Estimates only: a machine-learned model predicted what each named method would give, and no value below is a calculation or measurement. Some random noise has been added.

The pair stabilization energy (energy saved by combining two neutral defects into a neutral complex) obtained with surrogate HSE06 for the Al_i defect and the vanadium-on-Zr substitution on neighbouring sites in monoclinic ZrO2 is about 2.1 eV.
Note on ZrO2(001) (tetragonal zirconia structure) coated with In(101), with 2.9 atoms/nm² of C at the boundary (remark: not checked against measurements): relaxed work of adhesion with surrogate r2SCAN is 0.3 J/m2.
Checked the surrogate HSE06 pair binding energy (neutral charge states, negative if unbound) for the 1NN complex of one Fe atom in an interstitial position with one Co atom in place of a host Si atom in silicon and got 1.6 eV.
The neutral complex binding energy obtained with surrogate HSE06 for the 1NN complex of a single Ru interstitial with a single Cd atom replacing Ge in SiGe (F-43m) is 1.76 eV.
